Formula; Symmetry; System; Functional; Remark; Result
CuAl2AsO2; I-4m2; Cu vacancy; ML-DD-RSH-CAM; further charges may be stable; E(0/-) - E_VBM 0.29 eV
glassy (SiO2)0.53(TeO2)0.47; -; -; ML-DFT (r2SCAN); a learned potential made the glass; DC dielectric constant 9.7
amorphous Hf43Sr27Ba16La14 oxide; -; -; ML-r2SCAN+rVV10; a learned potential made the glass; elastic modulus (E) 77 GPa
TiSi3/a-ZrO2 gate stack, with 4.5 O/nm² at the interface; -; -; ML-DFT (r2SCAN); "a learned potential made the glass; this method failed a lab check"; effective workfunction Φ_eff 3.90 eV
calcium iron boride (CaFe3B2); P6/mmm; -; ML-DFT (r2SCAN); -; rigidity modulus 93 GPa
barium vanadium oxide (Ba2V2O7); P-1; (01-2)-oriented surface, from the bulk band edges; ML-hybrid DFT (HSE06); -; ionization energy 8.05 eV
YVO4(100) [I4_1/amd] covered by TiC(100) [Fm-3m]; -; -; ML-r2SCAN+rVV10; this method failed a lab check; work of separation per unit area 0.76 J m⁻²
Fr4SrCdPo4; I222; (010)-oriented surface; ML-r2SCAN+rVV10; -; ionization energy 3.72 eV
ThCo2Sn2 intermetallic; P4/nmm; -; ML-DFT (r2SCAN); -; formation energy from the elements -0.24 eV per atom
alumotantite (AlTaO4); -; -; ML-DFT (r2SCAN); -; effective mass of a hole (m*h) 2.21 m_0
SrSc5Al3; P63/mcm; -; ML-DFT (r2SCAN); -; rigidity modulus 42.1 GPa
GaBO3(10-11) [R-3c] covered by Ca2AsI(10-14) [R-3m]; -; -; ML-r2SCAN+rVV10; this method failed a lab check; work of separation per unit area 1.08 J m⁻²